Ho2Ge7Mo3 (space group P6/mmm) / ML-r2SCAN meta-GGA (remark: 4f moments left out) / log moment slope with log volume 4.28